Q: What does ML-DFT-r2SCAN give for the (001) surface of thortveitite-type In2Si2O7 (from the bulk band edges)?
A: The electron affinity (EA) is 4.8 eV.

Q: What does ML-DFT-r2SCAN give for Zr2AlGe (P21/m)?
A: The net spin moment is 0.00 μ_B/atom.

Q: What does ML-r2SCAN+rVV10 shifted to the HSE06 gap give for ScZn4Ga7Sn4As16 (C2/m)?
A: The photovoltaic efficiency limit of a 0.5 μm film from direct optical transitions is 24 %.

Task: estimate the ML-DFT-r2SCAN result for Ba3SrIn8Pt8 (R-3m).
Answer: reflectance at 633 nm 63 %

Task: estimate the ML-r2SCAN+rVV10 result for Ra2SrSnTe7Se3 (P-1).
Answer: E(VB) − E(VB−1) 0.09 eV

Q: What does ML-DFT-r2SCAN give for Ga4Cu3NiBa2 (P-4m2)?
A: The ε2 at 0.5 eV excluding the intraband (Drude) term is 71.

Q: What does ML-DFT-r2SCAN give for La3Fe2Sb (P-3m1)?
A: The ε2 at 1.5 eV excluding the intraband (Drude) term is 22.

Task: estimate the ML-DFT-r2SCAN result for GaTi2VO8 (P21212).
Answer: net spin moment 0.00 μ_B/atom

Task: estimate the ML-r2SCAN shifted to the HSE06 gap result for Fr3RbZn2Sn2 (Pm).
Answer: photovoltaic efficiency limit of a 0.5 μm film from direct optical transitions 18 %

Q: What does ML-DFT-r2SCAN give for ZrHf4Y2Ba6O19 (P-1)?
A: The energy separation between the two lowest conduction bands is 0.0 eV.

Task: estimate the ML-DFT-r2SCAN result for ErOF (P21/c).
Answer: electron DOS effective mass 0.5 m_0

Task: estimate the ML-DFT-r2SCAN result for Er10Al15Cd4Si2Ge3Pt6 (Pmm2).
Answer: reflectance at 550 nm 52 %